Approximate values from a learned model.

amorphous Ge<sub>6</sub>Si<sub>35</sub>Te<sub>54</sub>S<sub>5</sub> was studied in ML-r2SCAN with HSE06's shift (remark: a learned potential made the glass; this method failed a lab check), where its predicted Tauc gap equals 1.17 eV. AlSb(110) (F-43m) grown on SrBi<sub>2</sub>Ta<sub>2</sub>O<sub>9</sub>(100) (Cmc2<sub>1</sub>), fit 2 was studied in ML-r2SCAN+rVV10 with HSE06 band edges, where its valence offset (film less substrate) equals 2.91 eV. The (0 0 1) facet of As1 Cu1 Sn1 Te1 [C2/m] was studied in ML-RPBE, where its adsorption energy of N by RPBE equals 1.67 eV. amorphous 19Ta<sub>2</sub>O<sub>5</sub>·33.3SrO·26.2HfO<sub>2</sub>·21.4MgO was studied in ML-r2SCAN+rVV10 (remark: a learned potential made the glass), where its Young's modulus equals 92 GPa. Within ML-r2SCAN with HSE06 band edges, ZrC on Si(001), with segregated Sc (remark: this method failed a lab check) is found to have an electron barrier of 0.29 eV. F-43m GaAs(111)B on R-3m RbTbS2(0001) was studied in ML-r2SCAN+rVV10 (remark: this method failed a lab check), where its work of separation equals 0.71 J/m². Within ML-DFT-HSE06, Sc2Ni2SeF13 [P-1] is found to have a predicted band gap of 3.40 eV. (Nb,La)O<sub>x</sub>-inserted amorphous SiO<sub>2</sub>/HfO<sub>2</sub> (inserted cations: 50% Nb, 50% La) was studied in ML-DFT-r2SCAN (remark: a learned potential made the glass; this method failed a lab check; the HfO2 is largely crystalline), where its threshold shift equals -0.374 V. Fe1 S3 Sr2 [Pnma] was studied in ML-r2SCAN+rVV10, where its hole mass equals 6.5 m_e. V2Zn6Ge [C2/m] was studied in ML-DFT-r2SCAN, where its predicted band gap equals 0.00 eV. Fe2 O4 Rb3 [Fdd2] (calculated at 300 K) was studied in ML-r2SCAN+U, where its isotopically pure lattice thermal conductivity equals 1.22 W/(m K). Within ML-r2SCAN+rVV10 with HSE06 band edges, Sb on Ge's site in LaInGeS4 [P21] (remark: further charges may be stable) is found to have a transition level above valence band (+1/0) of 0.80 eV.